Predictions of a model fitted to DFT for real and hypothetical materials (not simulated directly).

crystal & symmetry & case & functional & remark & result \\
\hline
Si covered by a-Hf₀.₉Be₀.₁O₁.₉ & - & - & ML-r²SCAN with hybrid band edges, after melting in r²SCAN & this method failed a lab check & conduction band discontinuity (Hf₀.₉Be₀.₁O₁.₉ relative to Si) 1.6 eV \\
β-CaP₂O₆ & - & - & ML-DFT (r2SCAN) & - & modulus of elasticity in shear 31 GPa \\
GaN covered by a-Zr₀.₈Sm₀.₂O₁.₉ & - & - & ML-r²SCAN with hybrid band edges & a learned potential made the glass; this method failed a lab check; 4f levels left out & conduction band discontinuity (Zr₀.₈Sm₀.₂O₁.₉ relative to GaN) 1.4 eV \\
P31c Ge3N4(10-10) on Pnna BiTaO4(010) & - & - & ML-r²SCAN+rVV10 with HSE06 band edges & - & barrier height for holes going from Ge₃N₄ to BiTaO₄ 0.9 eV \\
β-BiF₃(101) with a cubic perovskite KMgH₃(100) overlayer & - & - & ML-r²SCAN+rVV10 & this method failed a lab check & work of separation W_sep 1.1 J m⁻² \\
Sc6Ge6AsP2 & C2 & neutral Sc vacancy, Sc-rich & ML-DFT (r2SCAN) & - & energy of formation 4.3 eV \\
Ag₂(SeO₃)Te & Pnma & - & ML-hybrid DFT (HSE06) & - & electronic contribution to the dielectric constant 4.8 \\
In₀.₈₁₂₅Ga₀.₁₈₇₅As₀.₆₂₅P₀.₃₇₅/Si₀.₆₈₇₅Ge₀.₂₅Sn₀.₀₆₂₅ grown on In₀.₇₅Al₀.₂₅As(001) & - & - & ML-HSE06+SOC & this method failed a lab check & barrier height for holes going from In₀.₈₁₂₅Ga₀.₁₈₇₅As₀.₆₂₅P₀.₃₇₅ to Si₀.₆₈₇₅Ge₀.₂₅Sn₀.₀₆₂₅ -0.4 eV \\